Within ML-DFT (r2SCAN), Ca9Re2SeO21 (R-3, #148) (at a temperature of 300 K) is found to have a percentage contribution of tunneling to thermal conductivity of 21.3.

Within ML-DFT (r2SCAN), mercurous tungstate (Hg2WO4) (P-1, #2) (at a temperature of 300 K) is found to have a percentage contribution of tunneling to thermal conductivity of 10.2.

FrRb2Ga2Sb2P (Cc, #9) (at a temperature of 300 K) was studied in ML-r2SCAN+rVV10, where its percentage contribution of tunneling to thermal conductivity equals 7.6.

CaNiCr2O8 (R-3, #148) (at a temperature of 300 K) was studied in ML-r2SCAN+U, where its percentage contribution of tunneling to thermal conductivity equals 20.1.

Within ML-r2SCAN+rVV10, SrSnAs2 (Cmm2) (at 300 K) is found to have a percentage contribution of tunneling to thermal conductivity of 11.4.

Within ML-DFT (r2SCAN), MgZn2BaS4 (I-42m, #121) (at a temperature of 300 K) is found to have a percentage contribution of tunneling to thermal conductivity of 4.4.

Within ML-r2SCAN+rVV10, CaSn2Te3 (R3m, #160) (at a temperature of 300 K) is found to have a percentage contribution of tunneling to thermal conductivity of 12.2.

Within ML-DFT (r2SCAN), RbCa23Zr3TaO32 (Cm, #8) (at a temperature of 300 K) is found to have a percentage contribution of tunneling to thermal conductivity of 13.0.

Within ML-DFT (r2SCAN), CoSbF5 (P21/c) (at 300 K) is found to have a percentage contribution of tunneling to thermal conductivity of 33.1.

Within ML-DFT (r2SCAN), Ta2SO6 (Pnnm) (at 300 K) is found to have a percentage contribution of tunneling to thermal conductivity of 7.3.

Ba9CaCd2O12 (Amm2, #38) (at a temperature of 300 K) was studied in ML-r2SCAN+rVV10, where its percentage contribution of tunneling to thermal conductivity equals 28.8.

ZnCaSc4O8 (F-43m, #216) (at a temperature of 300 K) was studied in ML-r2SCAN+U, where its percentage contribution of tunneling to thermal conductivity equals 5.6.

Within ML-r2SCAN+rVV10, B2Te3 (I41md) (at 300 K) is found to have a percentage contribution of tunneling to thermal conductivity of 1.1.

Pr2Ti4O11 (C2/c, #15) (at a temperature of 300 K) was studied in ML-DFT (r2SCAN), where its percentage contribution of tunneling to thermal conductivity equals 25.3.

Within ML-r2SCAN+rVV10, MnH38C19N6O12 (C2/m, #12) (at a temperature of 300 K) is found to have a percentage contribution of tunneling to thermal conductivity of 23.2.

Cd2O3 (Fdd2, #43) (at a temperature of 300 K) was studied in ML-DFT (r2SCAN), where its percentage contribution of tunneling to thermal conductivity equals 9.5.

Within ML-r2SCAN+U, HgZnNiF6 (P42nm, #102) (at a temperature of 300 K) is found to have a percentage contribution of tunneling to thermal conductivity of 17.5.

Be7Al3B3C6 (C2, #5) (at a temperature of 300 K) was studied in ML-DFT (r2SCAN), where its percentage contribution of tunneling to thermal conductivity equals 2.7.

copper zinc silicon sulfide (Cu2ZnSiS4) (I-42m, #121) (at a temperature of 300 K) was studied in ML-DFT (r2SCAN), where its percentage contribution of tunneling to thermal conductivity equals 1.8.

Within ML-r2SCAN+rVV10, RbTbGeS4 (P21) (at 300 K) is found to have a percentage contribution of tunneling to thermal conductivity of 10.1.

La8BiAu3O18 (C2, #5) (at a temperature of 300 K) was studied in ML-DFT (r2SCAN), where its percentage contribution of tunneling to thermal conductivity equals 15.7.

Within ML-r2SCAN+rVV10, Ca3O2Se (P-3m1) (at 300 K) is found to have a percentage contribution of tunneling to thermal conductivity of 2.6.

Cs2BaB4O8 (Pmn21, #31) (at a temperature of 300 K) was studied in ML-DFT (r2SCAN), where its percentage contribution of tunneling to thermal conductivity equals 42.1.

Within ML-DFT (r2SCAN), CaSi4(AsO4)6 (R-3) (at 300 K) is found to have a percentage contribution of tunneling to thermal conductivity of 26.2.